Estimates for ideal, clean interfaces

| Compound | Functional | Remark | Work of separation [J/m²] |
|---|---|---|---|
| YPt₃(110) (Pm-3m)/TmMg(100) (Pm-3m) junction | ML-predicted r²SCAN+rVV10 | - | 4.57 |
| Hf(10-10) (P6₃/mmc)/RhF₃(01-12) (R-3c) junction | ML-predicted r²SCAN+rVV10 | this method failed a lab check: work of separation | 4.61 |
| BaAg₅(10-10) (P6/mmm)/NdTe(100) (Fm-3m) junction | ML-predicted r²SCAN+rVV10 | - | 1.07 |
| Cu₃Au(111) (Pm-3m)/GeF₂(101) (P2₁2₁2₁) junction | ML-predicted r²SCAN+rVV10 | this method failed a lab check: work of separation | 0.69 |